# Approximate values from a learned model for known or invented materials (not first-principles results)

an ML model of a learned potential run on glassy Si-La-Al-O-N (cation ratio Si:La:Al = 61:30:9, N/(N+O) = 0.23) finished: ρ_mass = 3.95 g/cc
an ML model of a learned potential run on glassy Ga–Ge–Te–S (14 at.% Ga, 11 at.% Ge, 62 at.% Te and 13 at.% S) finished: ρ_mass = 5.08 g/cc
an ML model of a learned potential run on glassy Ge–Sb–Te (4 at.% Ge, 13 at.% Sb and 83 at.% Te) finished: ρ_mass = 5.93 g/cc
an ML model of a learned potential run on glassy SiYTiOx (Si:Y:Ti = 63:34:3) finished: ρ_mass = 3.27 g/cc
an ML model of a learned potential run on glassy Al-Ta-Y-O-N (cation ratio Al:Ta:Y = 73:20:7, N/(N+O) = 0.3) finished: ρ_mass = 4.64 g/cc
an ML model of a learned potential run on glassy SiLaTaAlOx (Si:La:Ta:Al = 37:35:15:13) finished: ρ_mass = 4.85 g/cc
an ML model of a learned potential run on amorphous Sb30Ga7Se63 finished: ρ_mass = 5.12 g/cc
an ML model of a learned potential run on glassy SiAlScOx (Si:Al:Sc = 58:27:15) finished: ρ_mass = 2.52 g/cc